At the ML-r²SCAN level, CaPt(AlO3)2 (R-3) (temp. 300 K) shows a κ_ph ∥ c of 8 W m-1 K-1.